# ML estimates for known or invented materials (not first-principles results)

ML-r2SCAN meta-GGA gives Ca2Mg2Au in C2/c an elastic constant (C12) of 29 GPa.